A fitted model's guesses for possibly hypothetical materials (not calculations)

Compound, Symmetry, Functional, Remark, Result
β-Ga2O3(100) with a zinc overlayer, -, ML-r2SCAN meta-GGA, -, interface energy per unit area 0.92 J m-2
amorphous Sc64La21Si15 oxide, -, ML-r2SCAN meta-GGA, a learned potential made the glass, estimated bandgap energy with band tails included 4.16 eV
rubidium cobalt fluoride, No. 63, ML-r²SCAN+U, -, CBM effective mass 29 m_0
Ti(0001) on MgWO4(010) (wolframite structure), -, ML-r²SCAN+rVV10 with HSE06 band edges, -, n-type Schottky barrier 0.58 eV